Surrogate-model predictions for possibly hypothetical materials (not simulated directly).

Calculations on a-HfO₂ covered by crystalline PdRe with ML-r²SCAN (remark: a learned potential made the glass) yield a unrelaxed work of separation of 1.93 J/m². With ML-r²SCAN+rVV10, we obtain for amorphous Zn64Mg18Ge10Sb8 oxide (remark: a learned potential made the glass) a density of 5.15 g/cm³. Calculations on V_Zn⁰ in ordered Mg₀.₇₅Zn₀.₂₅Au (space group P4/mmm, No. 123) (Zn-rich) with ML-r²SCAN yield a formation energy of 0.66 eV. With ML-r²SCAN, we obtain for Zn₆In₂Cu₃Pd₂₈ (space group C2/c, No. 15) a plasma frequency of 3.78 eV.